Estimates, from a fitted model

Columns: ML-estimated C44 [GPa]; ML-estimated bulk modulus B [gigapascals]; ML-estimated Vickers hardness [GPa]; ML-estimated Debye θ [K]
Ti6Y6S25W2: 33.8 71 3.12 330
Tm3Ge4B10Os29: 147 330 13.8 350
In2WO6: 80 180 7.8 450
Cd1.363Be0.087In1.1Sn0.45O4: 53 160 6.7 370
Al0.8Co6.32W0.704Nb0.176: 148 210 5.5 440
Lu5Tl3: 36.6 65 1.79 160
Zr0.96V0.21Mn0.0915Cr1.7385: 51 150 7.6 360
Lu3Bi4: 23.7 63 2.18 160